Estimated by a model fitted to DFT

crystal	theory	remark	result
cubic Ir(110) deposited on orthorhombic Mo2C(010)	ML-estimated r2SCAN+rVV10	-	separation work 5.38 J m⁻²
P42/mmc PtS(101) on Cmcm SnSe(010)	ML-estimated r2SCAN+rVV10	-	separation work 0.7 J m⁻²
hexagonal Sr(0001) deposited on trigonal Ac2O3(01-11)	ML-estimated r2SCAN+rVV10	this method failed a lab check: work of separation	separation work 0.77 J m⁻²
P63/mmc CaIn2P2(0001) on P212121 ZnO2H2(001)	ML-estimated r2SCAN+rVV10	-	separation work 1.26 J m⁻²
tetragonal ZnSnP2(100) deposited on cubic RuS2(100)	ML-estimated r2SCAN+rVV10	-	separation work 1.25 J m⁻²
cubic ScAl3(111) deposited on orthorhombic SrZnO2(100)	ML-estimated r2SCAN+rVV10	this method failed a lab check: work of separation	separation work 1.41 J m⁻²
cubic Mo(110) deposited on orthorhombic V2C(010)	ML-estimated r2SCAN+rVV10	-	separation work 5.04 J m⁻²
MoN(10−10) (δ-MoN structure) covered by CuAu(101)	ML-estimated r2SCAN+rVV10	this method has passed no lab check, and failed one on pairs that react	ideal work of separation (W_sep) 2.17 J m⁻²